Estimated by a model fitted to DFT

film of face-centered cubic Al (111) on cubic LuPd (100); estimated r2SCAN+rVV10; work per unit area to separate the interface into two free surfaces: 2.85 J m-2
film of cubic ScSe (100) on Cu3Au-type VIr3 (111); estimated r2SCAN+rVV10; work per unit area to separate the interface into two free surfaces: 2.56 J m-2
film of hexagonal YGa2 (11-20) on CrSi2-type TaGe2 (10-11); estimated r2SCAN+rVV10; work per unit area to separate the interface into two free surfaces: 2.45 J m-2
Fm-3m Co2FeSi(111) on Pm-3m Ti3InN(111); estimated r2SCAN+rVV10; work per unit area to separate the interface into two free surfaces: 4.5 J m-2
film of marcasite-type OsSb2 (110) on tetragonal TeO2 (101); estimated r2SCAN+rVV10; work per unit area to separate the interface into two free surfaces: 0.46 J m-2
film of hexagonal Tm (0001) on orthorhombic Mo2C (010); estimated r2SCAN+rVV10; work per unit area to separate the interface into two free surfaces: 4.15 J m-2
film of cubic LuMg (100) on cubic LaS (100); estimated r2SCAN+rVV10; work per unit area to separate the interface into two free surfaces: 1.36 J m-2
La (001)/TiSi (110); estimated r2SCAN+rVV10 (remark: this method has passed no lab check, and failed one on pairs that react); reversible work per unit area to separate the interface into two free surfaces: 2.33 J m-2